* amorphous S60Al40 oxynitride with 33% N: ML-DFT-r2SCAN (remark: a learned potential made the glass) formation energy per atom (ΔE$_{f}$) -1.94 eV per atom
* As$_{3}$Ge$_{15}$Se$_{60}$Si$_{22}$ glass: ML-r²SCAN+D3 (remark: a learned potential made the glass) formation energy per atom (ΔE$_{f}$) -0.28 eV per atom
* amorphous Se24Mg10S66: ML-r²SCAN+D3 (remark: a learned potential made the glass) formation energy per atom (ΔE$_{f}$) -0.13 eV per atom
* Sc$_{0.59}$Si$_{0.41}$O$_{1.705}$ glass: ML-DFT-r2SCAN (remark: a learned potential made the glass) formation energy per atom (ΔE$_{f}$) -3.33 eV per atom
* SiLaMgO$_{x}$N$_{y}$ glass (Si:La:Mg = 65:30:5, O:N = 60:40): ML-DFT-r2SCAN (remark: a learned potential made the glass) formation energy per atom (ΔE$_{f}$) -2.39 eV per atom
* Al$_{0.42}$Si$_{0.43}$La$_{0.15}$O$_{1.715}$ glass: ML-DFT-r2SCAN (remark: a learned potential made the glass) formation energy per atom (ΔE$_{f}$) -3.14 eV per atom
* amorphous Se69Sc20Y11 oxide: ML-DFT-r2SCAN (remark: a learned potential made the glass) formation energy per atom (ΔE$_{f}$) -2.06 eV per atom
* amorphous Si66Al26Sr8 oxynitride with 24% N: ML-DFT-r2SCAN (remark: a learned potential made the glass) formation energy per atom (ΔE$_{f}$) -2.50 eV per atom
* MgSrSiO$_{x}$N$_{y}$ glass (Mg:Sr:Si = 54:24:22, O:N = 79:21): ML-DFT-r2SCAN (remark: a learned potential made the glass) formation energy per atom (ΔE$_{f}$) -2.51 eV per atom
* AlSiSrO$_{x}$N$_{y}$ glass (Al:Si:Sr = 51:31:18, O:N = 63:37): ML-DFT-r2SCAN (remark: a learned potential made the glass) formation energy per atom (ΔE$_{f}$) -2.38 eV per atom
* Al$_{0.53}$Si$_{0.26}$Sc$_{0.17}$Ti$_{0.04}$O$_{1.65}$ glass: ML-DFT-r2SCAN (remark: a learned potential made the glass) formation energy per atom (ΔE$_{f}$) -3.16 eV per atom
* Al$_{0.48}$Si$_{0.3}$Sc$_{0.22}$O$_{1.65}$ glass: ML-DFT-r2SCAN (remark: a learned potential made the glass) formation energy per atom (ΔE$_{f}$) -3.18 eV per atom
* La$_{0.4}$Al$_{0.34}$Ta$_{0.26}$O$_{1.76}$ glass: ML-DFT-r2SCAN (remark: a learned potential made the glass) formation energy per atom (ΔE$_{f}$) -3.35 eV per atom
* Ga$_{9}$Si$_{31}$Te$_{60}$ glass: ML-r²SCAN+D3 (remark: a learned potential made the glass) formation energy per atom (ΔE$_{f}$) -0.05 eV per atom
* Te$_{0.55}$Ti$_{0.45}$O$_{2}$ glass: ML-DFT-r2SCAN (remark: a learned potential made the glass) formation energy per atom (ΔE$_{f}$) -2.00 eV per atom
* amorphous Si68Sc24Ti8 oxynitride with 37% N: ML-DFT-r2SCAN (remark: a learned potential made the glass) formation energy per atom (ΔE$_{f}$) -2.35 eV per atom
* Si$_{0.75}$Mg$_{0.13}$Ti$_{0.12}$O$_{1.87}$ glass: ML-DFT-r2SCAN (remark: a learned potential made the glass) formation energy per atom (ΔE$_{f}$) -2.93 eV per atom
* amorphous Ge29Sb11Se60: ML-r²SCAN+D3 (remark: a learned potential made the glass) formation energy per atom (ΔE$_{f}$) -0.18 eV per atom
* SrSiTaO$_{x}$N$_{y}$ glass (Sr:Si:Ta = 65:24:11, O:N = 88:12): ML-DFT-r2SCAN (remark: a learned potential made the glass) formation energy per atom (ΔE$_{f}$) -2.92 eV per atom
* amorphous Si51La29Ta20 oxide: ML-DFT-r2SCAN (remark: a learned potential made the glass) formation energy per atom (ΔE$_{f}$) -3.17 eV per atom
* Ge$_{18}$Se$_{10}$Si$_{7}$Te$_{65}$ glass: ML-r²SCAN+D3 (remark: a learned potential made the glass) formation energy per atom (ΔE$_{f}$) 0.02 eV per atom
* amorphous Al46Y33As21 oxynitride with 20% N: ML-DFT-r2SCAN (remark: a learned potential made the glass) formation energy per atom (ΔE$_{f}$) -2.75 eV per atom
* amorphous Si25Ga4Se71: ML-r²SCAN+D3 (remark: a learned potential made the glass) formation energy per atom (ΔE$_{f}$) -0.34 eV per atom
* amorphous Si42Y36Ta22 oxynitride with 25% N: ML-DFT-r2SCAN (remark: a learned potential made the glass) formation energy per atom (ΔE$_{f}$) -2.73 eV per atom
* As$_{36}$Ga$_{25}$S$_{31}$Se$_{8}$ glass: ML-r²SCAN+D3 (remark: a learned potential made the glass) formation energy per atom (ΔE$_{f}$) -0.33 eV per atom
* As$_{15}$Se$_{66}$Si$_{19}$ glass: ML-r²SCAN+D3 (remark: a learned potential made the glass) formation energy per atom (ΔE$_{f}$) -0.24 eV per atom
* amorphous Si90Y10 oxynitride with 14% N: ML-DFT-r2SCAN (remark: a learned potential made the glass) formation energy per atom (ΔE$_{f}$) -2.67 eV per atom
* As$_{36}$Ge$_{31}$Se$_{3}$Te$_{30}$ glass: ML-r²SCAN+D3 (remark: a learned potential made the glass) formation energy per atom (ΔE$_{f}$) 0.08 eV per atom
* Pd$_{26}$Sb$_{5}$Te$_{69}$ glass: ML-r²SCAN+D3 (remark: a learned potential made the glass) formation energy per atom (ΔE$_{f}$) -0.33 eV per atom
* amorphous Mg52Al25Si23 oxide: ML-DFT-r2SCAN (remark: a learned potential made the glass) formation energy per atom (ΔE$_{f}$) -2.96 eV per atom
* amorphous Si11Ge3Te65Se21: ML-r²SCAN+D3 (remark: a learned potential made the glass) formation energy per atom (ΔE$_{f}$) -0.02 eV per atom
* amorphous Si47Y26Al24Ti3 oxynitride with 36% N: ML-DFT-r2SCAN (remark: a learned potential made the glass) formation energy per atom (ΔE$_{f}$) -2.50 eV per atom